Values estimated by a neural network (not calculations):

Within ML-GW (G0W0@r2SCAN), orthorhombic NaNbO3 (sodium metaniobate) (Pnma) is found to have an estimated band gap of 3.82 eV.

rhombohedral Mg2O(OH)F (R-3m) was studied in ML-HSE06+D3, where its estimated band gap equals 6.28 eV.

cubic SrIn2GeO6 (I2_13) was studied in ML-HSE06 hybrid DFT, where its estimated band gap equals 3.46 eV.

monoclinic MnP4O12 (P2_1/c) was studied in ML-HSE06 hybrid DFT, where its estimated band gap equals 2.91 eV.

Within ML-HSE06 hybrid DFT, monoclinic KLaNiMoO6 (P2_1/m) is found to have an estimated band gap of 3.67 eV.

Within ML-DD-RSH-CAM with spin-orbit coupling, triclinic ZrSn3Sb2O13 (P-1) is found to have an estimated band gap of 4.70 eV.

Within ML-HSE06 hybrid DFT, monoclinic GaB2C8 (Cm) is found to have an estimated band gap of 0.21 eV.

Within ML-HSE06 hybrid DFT, tetragonal MgGa2F11 (I4/mcm) is found to have an estimated band gap of 1.69 eV.